## (11-1)-oriented LaSbO₄ surface (C2/c)
ML-r²SCAN results
estimated surface bandgap E_g: 3.36 eV

## LaIr₂Si₂ (Fddd)
ML-r²SCAN results
density of states at the Fermi level with spin-orbit coupling: 0.490 per eV per atom

## Sc₄Zn₂AgAu (R-3m)
ML-r²SCAN results
N(E_F): 0.65 per eV per atom

## P₂₂H₂₀N₄O₆ (P-1)
ML-r2SCAN+rVV10 results
calculated density: 1.77 g/cc

## C4Ga4BaO6 (P212121)
ML-r2SCAN+SOC results
E_g (r2SCAN+SOC): 3.26 eV

## CaPbAs₂O₇ (P2₁/c)
ML-r²SCAN results
vibrational free energy at 1000 K: -246 meV atom⁻¹

## Hf3Si2 on β-Ga2O3(100)
ML-r2SCAN with HSE06 band edges results
remark: this method failed a lab check
φ_Bp: 4.07 eV

## Y₂₀Zn₁₆IrPd₃ (Cm)
ML-r²SCAN results
elastic constant C44: 36.5 GPa

## C₄H₅DyN₂O₇S (P2₁/c), evaluated at temperature T = 300 K
ML-r2SCAN+rVV10 results
volumetric specific heat at constant volume: 2.07 MJ/(m³ K)

## Pt4Al (P21)
ML-r²SCAN results
universal anisotropy index A^U: 0.43

## Na₂Ca₄ZrTaSi₄O₁₇F (P2₁)
ML-r2SCAN shifted to the HSE06 gap results
estimated energy difference ΔE (absorption onset minus band gap): 0.138 eV

## K5Na13Ba9O18 (P31m), at 300 K
ML-r²SCAN results
median mean free path Λ of thermal energy carriers: 15.4 nm